ML-r²SCAN+rVV10 gives monolayer MoSi2N4 on ZrC(100) a unrelaxed work of separation of 0.39 J/m². ML-HSE predicts that a F-on-O substitution (F_O) in Sr7Sn7Se4O17 [C2/m] (remark: further charges may be stable) has a transition level above valence band (+1/0) of 2.03 eV. ML-r²SCAN+rVV10 predicts that MgNi7O8 [P42/mmc] has a bulk modulus of 218 GPa. ML-r²SCAN+rVV10 gives Cs2MgGeTe4 [I-42m] a hole mass of 0.97 m_e. ML-DD-RSH-CAM gives W on Ta's site in RbTaO3 [C2/m] (remark: further charges may be stable) a transition level above valence band (0/-1) of 5.97 eV. ML-r²SCAN+rVV10 gives NaCu3Se2 [C2/m] a shear modulus of 19.3 GPa. ML-r²SCAN gives ScBrF2 [P21/m] a bulk modulus of 30.3 GPa. ML-r²SCAN+rVV10 with HSE06 band edges predicts that the As(01-12)–1L-PdSe2 interface (remark: this method failed a lab check) has an electron barrier of 0.88 eV. ML-r²SCAN+rVV10 gives Ba3Na2Bi7PSe16 [P1] an estimated band gap of 1.20 eV. ML-r²SCAN gives amorphous SiO2/HfO2 with an oxide layer of 50% Ho and 50% Ra (remark: a learned potential made the glass; this method failed a lab check; the HfO2 is largely crystalline) a threshold shift of -0.738 V. ML-r²SCAN+rVV10 gives monolayer PdS2 on Ir(111) a unrelaxed work of separation of 1.95 J/m². ML-r²SCAN+U+rVV10 gives NiCo2Br6Cl2 [P-3] a formation energy of -0.52 eV/atom. ML-r²SCAN+rVV10 with HSE06 band edges predicts that the MoTe2(0001) [P63/mmc]/BeO(10-10) [P63mc] interface has a valence offset (film less substrate) of 3.39 eV. ML-r²SCAN gives WSe2Al [I4/mmm] a bulk modulus of 86 GPa. ML-GGA-PBEsol gives Y4Ca5Zr2Ru9B16 [P-62m] a formation energy of -0.50 eV/atom. ML-r²SCAN with HSE06's shift predicts that amorphous Sn12Si16Se72 (remark: a learned potential made the glass; this method failed a lab check) has an estimated Tauc gap of 1.35 eV.